Estimates from a network trained on simulations for real and hypothetical materials.

Calculations on S in Pd at 600 K with ML-DFT-r2SCAN yield a Gibbs free energy of grain boundary segregation of -1.1 eV.

With ML-r2SCAN with HSE06's shift, we obtain for amorphous Hf42Mg36Al22 oxide (remark: a learned potential made the glass; this method failed a lab check) a predicted Tauc gap of 5.7 eV.

With ML-r2SCAN and r2SCAN+rVV10, we obtain for Ga2Te2Se (Cc) a static relative permittivity of 12.

With ML-r2SCAN+rVV10, we obtain for Li2S(111) [Fm-3m]/YBO3(100) [Cmcm] (remark: this method failed a lab check) a work per unit area to separate the interface into two free surfaces of 1.1 J/m².